Estimated by a model fitted to DFT

At the ML-r²SCAN+rVV10 level, Fm-3m Rb2S(111) on I4/mmm Sr3Ti2O7(001) shows a work of separation of 0.28 J m-2. According to ML-r²SCAN+rVV10, monoclinic Cu₂SiS₃(010) on a tetragonal Cu₂HgSiTe₄(001) substrate has a work of separation of 0.37 J m-2.